Zn4YGe2 [P-3m1]; ML-r2SCAN; G 28.9 GPa
YPd2Sn [P4/mmm]; ML-r2SCAN; G 28.8 GPa
In8Ag4Sr [I4/mmm]; ML-r2SCAN; G 17.3 GPa
Ag2CuTl3Se6 [I4]; ML-r2SCAN+rVV10; G 17.5 GPa
Ti2CuGa3 [Cm]; ML-r2SCAN; G 72 GPa
MnTi2N [P6_3/mmc]; ML-r2SCAN; G 98 GPa
Ti8Hf3O4 [P1]; ML-r2SCAN; G 84 GPa
In3AuBa2 [Cm]; ML-r2SCAN; G 17.7 GPa
Ti10Si2C9 [R-3m]; ML-r2SCAN; G 169 GPa
Al2Co13Si9W3C [P4/nmm]; ML-r2SCAN; G 135 GPa
NbPtMgO6 [P2_1]; ML-PBEsol; G 70 GPa
GaAg5Sc6 [P4/nmm]; ML-r2SCAN; G 36.8 GPa
IrSn6Mg3Y9 [Pmc2_1]; ML-r2SCAN; G 40.6 GPa
W2CeBaN6 [Amm2]; ML-r2SCAN; G 72 GPa
PdCoSi4 [P4/mmm]; ML-r2SCAN; G 52 GPa
Pu2UCs3S6 [C2/m]; ML-r2SCAN+rVV10; G 23.4 GPa
Li2Sn(OH)6·2H2O [P2_1/c]; ML-r2SCAN+rVV10; G 21.3 GPa
GdRh2O4 [Pnma]; ML-r2SCAN; G 74 GPa
C10H7F3N2O2 [P21]; ML-r2SCAN+rVV10; G 5.7 GPa
CrNb4C4 [I4/m]; ML-r2SCAN+rVV10; G 156 GPa
SnAu2F8 [P-1]; ML-r2SCAN; G 13.5 GPa
InAgZr2 [Fmmm]; ML-r2SCAN; G 39.3 GPa
apatite-type barium chloride phosphate; ML-r2SCAN; G 31.3 GPa
ZnAu5Ag4 [P4/mmm]; ML-PBEsol; G 27.0 GPa
Mo4Y7DyN7 [C2/m]; ML-r2SCAN; G 95 GPa
Ni6Pr3Si2 [Im-3m]; ML-PBEsol; G 57 GPa
PtUSe [Pca2_1]; ML-r2SCAN+rVV10; G 34.8 GPa
InTa3Ca2Sr3O14 [C2/m]; ML-r2SCAN; G 81 GPa
MgScCdAgTe4 [I-42m]; ML-r2SCAN+rVV10; G 9.1 GPa
Co4ZrBa2O9 [I4/m]; ML-r2SCAN; G 48.6 GPa
Mo4TlCs3O14 [Pmn2_1]; ML-r2SCAN+U+rVV10; G 11.8 GPa
Mo3TiFe2 [P3m1]; ML-r2SCAN; G 83 GPa